Surrogate-model predictions

compound, functional, remark, interfacial work of separation [J m⁻²]
YCo5(10-10) deposited on AlNbO4(110), estimated r2SCAN+rVV10, this method failed a lab check: work of separation, 1.97
Mo3B2(100) deposited on FePt(101), estimated r2SCAN+rVV10, -, 4.18
YB2(11-20) deposited on LaRhO3(100), estimated r2SCAN+rVV10, this method failed a lab check: work of separation, 4.34
C2/m NbSb2(001) on Fm-3m NaCl(100), estimated r2SCAN+rVV10, this method failed a lab check: work of separation, 0.56
CdTe(110) deposited on Mg2Si(110), estimated r2SCAN+rVV10, -, 1.3
YIr2(111) deposited on hexagonal MoTe2(0001), estimated r2SCAN+rVV10, this method failed a lab check: work of separation, 1.65
YZn(110) deposited on Sn(110), estimated r2SCAN+rVV10, -, 2.04
HoRh(110) deposited on Ni3C(01-12), estimated r2SCAN+rVV10, -, 3.58
Zr(0001)–Ti5Si3(10−10) interface, estimated r2SCAN+rVV10, "this method has passed no lab check, and failed one on pairs that react", 3.82
MgB2(0001) deposited on ZrGe(001), estimated r2SCAN+rVV10, -, 3.39
WSi2(001) deposited on In2Ge2O7(010), estimated r2SCAN+rVV10, this method failed a lab check: work of separation, 2.56
Fddd RuAl2(001) on Fm-3m PbF2(111), estimated r2SCAN+rVV10, -, 0.93